Within ML-r²SCAN with HSE06's shift, Si₀.₈₇Al₀.₁₁Na₀.₀₂O₁.₉₂ glass (remark: a learned potential made the glass; this method failed a lab check) is found to have an estimated optical band gap Eg from the Tauc plot of 7.4 eV. Within ML-r2SCAN meta-GGA, the (010) surface of Rb2ZrSb2 (space group Ibam) is found to have an ionization potential (IP) of 2.8 eV.